Predictions of a model fitted to DFT for materials that may not exist.

At the ML-r²SCAN level, amorphous Ni84B16 (remark: a learned potential made the glass; the modulus is about 15% above a fully relaxed glass's) shows a Young's modulus of 128 GPa.